Machine-learning estimates, not calculations

We ran estimated DFT-HSE06 on the Fe-Mn pair (FeAl–MnAl) in Al1 N1 and found that its association energy (Fe_Al× + Mn_Al× -> (Fe_Al–Mn_Al)×, positive means attraction) is 0.23 eV.
When the Ta-K pair (Ta_Hf–K_i) in monoclinic HfO2 is calculated with estimated DFT-HSE06, the association energy (Ta_Hf′ + K_i• -> (Ta_Hf–K_i)×, positive means attraction) is 0.56 eV.
When the Sb-Ti pair (SbGa–TiGa) in Ga1 N1 is calculated with ML-estimated DFT-HSE06, the association energy (p-type limit, E_F = E_v, positive means attraction) is -0.84 eV.
When the Zn-C pair (Zn_Zr–C_i) in monoclinic ZrO2 is calculated with ML-predicted DFT-HSE06, the association energy (Zn_Zr′′ + C_i′ -> (Zn_Zr–C_i)′′′, positive means attraction) is 0.32 eV.
When the Ag-Br pair (AgSi–BrC) in 4H-SiC in P63mc is calculated with estimated DFT-HSE06, the association energy (p-type limit, E_F = E_v, positive means attraction) is 1.4 eV.
We ran surrogate DFT-HSE06 on the Ga-Sn pair (GaO–SnSi) in quartz (SiO2) in P3221 and found that its association energy (Ga_O• + Sn_Si× -> (Ga_O–Sn_Si)•, positive means attraction) is 1.66 eV.
When the Be-Te pair (BeGa–TeO) in monoclinic Ga2O3 is calculated with ML-estimated DFT-HSE06, the association energy (Be_Ga′ + Te_O•• -> (Be_Ga–Te_O)•, positive means attraction) is 2 eV.
We ran ML-predicted DFT-HSE06 on Cl on O's site next to Lu on Al's site in α-Al2O3 in R-3c and found that its association energy (Cl_O• + Lu_Al× -> (Cl_O–Lu_Al)•, positive means attraction) is 0.32 eV.
When Ti on Zn's site next to interstitial O in wurtzite ZnO in P63mc is calculated with ML-predicted DFT-HSE06, the association energy (Ti_Zn• + O_i× -> (Ti_Zn–O_i)•, positive means attraction) is 0.52 eV.